# Neural-network predictions

Calculations on 6H-SiC(000-1) covered by Ni3Ge with ML-r2SCAN with HSE06 band edges (remark: this method failed a lab check) yield an Ec − EF at the interface of 0.9 eV.

Calculations on β-Ga2O3(001) covered by W with ML-r2SCAN with HSE06 band edges (remark: this method failed a lab check) yield an Ec − EF at the interface of 0.2 eV.

Calculations on AlN(000-1) covered by ScB2 with ML-r2SCAN with HSE06 band edges (remark: this method failed a lab check) yield an Ec − EF at the interface of 0.4 eV.

Calculations on Mg5Ga2 on GaN(10-10) with ML-r2SCAN with HSE06 band edges (remark: this method failed a lab check) yield an Ec − EF at the interface of 1.1 eV.

Calculations on GaN(0001) covered by InBi with ML-r2SCAN with HSE06 band edges (remark: this method failed a lab check) yield an Ec − EF at the interface of 0.7 eV.

With ML-r2SCAN with HSE06 band edges, we obtain for PdPb2 on AlGaN2(10-10) (remark: this method failed a lab check) an Ec − EF at the interface of 2.1 eV.

Calculations on ZnS(110) covered by V3B2 with ML-r2SCAN with HSE06 band edges (remark: this method failed a lab check) yield an Ec − EF at the interface of 1.1 eV.

Calculations on β-Ga2O3(-201) covered by HfGa3 with ML-r2SCAN with HSE06 band edges (remark: this method failed a lab check) yield an Ec − EF at the interface of -0.2 eV.

With ML-r2SCAN with HSE06 band edges, we obtain for In2AsP(001) covered by ScRh (remark: this method failed a lab check) an Ec − EF at the interface of -0.2 eV.

Calculations on c-BN(001) covered by ScNi2Ga with ML-r2SCAN with HSE06 band edges (remark: this method failed a lab check) yield an Ec − EF at the interface of 3.1 eV.

With ML-r2SCAN with HSE06 band edges, we obtain for β-Ga2O3(100) covered by ScCo (remark: this method failed a lab check) an Ec − EF at the interface of 0.0 eV.

Calculations on 3C-SiC(100) covered by Ni2In with ML-r2SCAN with HSE06 band edges (remark: this method failed a lab check) yield an Ec − EF at the interface of 0.7 eV.

Calculations on PdTe2 on BeTe(001) with ML-r2SCAN with HSE06 band edges (remark: this method failed a lab check) yield an Ec − EF at the interface of 2.2 eV.

With ML-r2SCAN with HSE06 band edges, we obtain for Hf2Au on Ge(001) (remark: this method failed a lab check) an Ec − EF at the interface of 0.4 eV.

Calculations on c-BN(110) covered by Be2Fe with ML-r2SCAN with HSE06 band edges (remark: this method failed a lab check) yield an Ec − EF at the interface of 2.9 eV.

Calculations on BP(001) covered by ScCu2Ga with ML-r2SCAN with HSE06 band edges (remark: this method failed a lab check) yield an Ec − EF at the interface of 0.8 eV.

Calculations on Mg3La on InAlP2(001) with ML-r2SCAN with HSE06 band edges (remark: this method failed a lab check) yield an Ec − EF at the interface of 0.8 eV.

Calculations on c-BN(110) covered by Ni3Al with ML-r2SCAN with HSE06 band edges (remark: this method failed a lab check) yield an Ec − EF at the interface of 3.0 eV.

Calculations on Si(110) covered by WNi4 with ML-r2SCAN with HSE06 band edges (remark: this method failed a lab check) yield an Ec − EF at the interface of 0.6 eV.

With ML-r2SCAN with HSE06 band edges, we obtain for AlSb(001) covered by NbPd3 (remark: this method failed a lab check) an Ec − EF at the interface of 1.0 eV.

Calculations on AlN(0001) covered by Sc3In with ML-r2SCAN with HSE06 band edges (remark: this method failed a lab check) yield an Ec − EF at the interface of 2.8 eV.

Calculations on GaAs(100) covered by VZn3 with ML-r2SCAN with HSE06 band edges (remark: this method failed a lab check) yield an Ec − EF at the interface of 0.7 eV.

With ML-r2SCAN with HSE06 band edges, we obtain for TaB on GaN(0001) (remark: this method failed a lab check) an Ec − EF at the interface of 0.9 eV.

Calculations on Si(110) covered by Er5Si3 with ML-r2SCAN with HSE06 band edges (remark: this method failed a lab check; 4f levels left out) yield an Ec − EF at the interface of 0.4 eV.

With ML-r2SCAN with HSE06 band edges, we obtain for AlN(000-1) covered by Mg (remark: this method failed a lab check) an Ec − EF at the interface of 1.7 eV.

With ML-r2SCAN with HSE06 band edges, we obtain for AlGaN2(0001) covered by ScRe2 (remark: this method failed a lab check) an Ec − EF at the interface of 1.0 eV.

With ML-r2SCAN with HSE06 band edges, we obtain for Si(110) covered by Ti3SiC2, with H segregation (remark: this method failed a lab check) an Ec − EF at the interface of 0.4 eV.

With ML-r2SCAN with HSE06 band edges, we obtain for 6H-SiC(0001) covered by PtIn2 (remark: this method failed a lab check) an Ec − EF at the interface of 1.3 eV.

With ML-r2SCAN with HSE06 band edges, we obtain for Nb3Au2 on GaN(0001) (remark: this method failed a lab check) an Ec − EF at the interface of 0.6 eV.

Calculations on Ge(111) covered by TaIr with ML-r2SCAN with HSE06 band edges (remark: this method failed a lab check) yield an Ec − EF at the interface of 0.6 eV.

With ML-r2SCAN with HSE06 band edges, we obtain for Ga2AsP(110) covered by RhTe (remark: this method failed a lab check) an Ec − EF at the interface of 1.2 eV.

With ML-r2SCAN with HSE06 band edges, we obtain for ZnO(0001) covered by Sb (remark: this method failed a lab check) an Ec − EF at the interface of -0.5 eV.